| formula | method | remark | result |
|---|---|---|---|
| Sb(0001) on ZnGa2O4(001) (spinel structure) | ML-r2SCAN+rVV10 | this method failed a lab check | work of separation 0.48 J/m2 |
| CuAl(001) with a K(100) overlayer | ML-r2SCAN+rVV10 | this method failed a lab check | work of separation 1.14 J/m2 |
| Ba$_x$Sr$_{1-x}$ZrO$_3$ (x = 0.5)/Sr$_x$Pb$_{1-x}$HfO$_3$ (x = 0.5) heterojunction (substrate: SrHf$_{0.5}$Sn$_{0.5}$O$_3$(001)) | an ML model of a dielectric-dependent hybrid with spin–orbit coupling | this method failed a lab check | conduction-band edge of Sr$_{0.5}$Pb$_{0.5}$HfO$_3$ above that of Ba$_{0.5}$Sr$_{0.5}$ZrO$_3$ -0.08 eV |
| corundum-type In$_2$O$_3$(0001) covered by Li(110) | ML-r2SCAN+rVV10 with HSE06 band edges | - | n-type barrier height -0.73 eV |